- CaMg2Pd9Au (Pmmn, No. 59): ML-r2SCAN plasma frequency 3.73 eV
- Sr2Mg (I4/mmm, No. 139): ML-r2SCAN plasma frequency 3.82 eV
- Mg2CuAgAs2 (Pm): ML-r2SCAN plasma frequency 0.66 eV
- Ba3TlSn2O9 (P-3m1, No. 164): ML-r2SCAN plasma frequency 1.56 eV
- Er4InN (Cmcm): ML-r2SCAN plasma frequency 2.34 eV
- Be4Zn3Si2Ir2Ru2 (P4/mmm, No. 123): ML-r2SCAN plasma frequency 4.51 eV
- PtAuZn4 (C2/m, No. 12): ML-r2SCAN plasma frequency 7.62 eV
- Nb6PtPb (Pm-3, No. 200): ML-r2SCAN plasma frequency 2.86 eV